| Crystal | Symmetry | Theory | Predicted band-gap energy [eV] |
|---|---|---|---|
| La8SiAs5 | I-4 | ML-HSE06 hybrid DFT | 0.0 |
| LaSc7Ge8TeSe7 | R-3m | ML-HSE06 hybrid DFT | 0.0 |
| RbB3Se5 | Pna2_1 | ML-DD-r2SCANH with spin-orbit coupling | 3.8 |
| CoTeSe2 | P2_1/m | ML-HSE06 hybrid DFT | 0.0 |
| AgSbTeS | C2/m | ML-HSE06 hybrid DFT | 1.0 |
| Sr2SnMnSe4 | P1 | ML-HSE06 hybrid DFT | 1.8 |
| K2Cu(C2H3S2I3)2·4H2O | P2_1/c | ML-HSE06 hybrid DFT | 1.8 |
| NbTeW3SeS8 | Pmm2 | ML-HSE06 hybrid DFT | 0.0 |
| MnGe7S16 | Immm | ML-HSE06 hybrid DFT | 0.8 |
| Cd2TeO5 | P2_1/c | ML-HSE06 hybrid DFT | 2.4 |
| Sr3Ni14Ge6Pt10Au6 | P4mm | ML-HSE06 hybrid DFT | 0.0 |
| Ni2AlO4 | Fd-3m | ML-HSE06 hybrid DFT | 0.0 |